Properties predicted by machine learning for known or invented materials.

LiRhP2O7 (P21, no. 4) by ML-r²SCAN → static dielectric constant 6.5
Ge33Te49Se18 glass (at.%) by ML-r²SCAN (remark: a learned potential made the glass) → static dielectric constant 20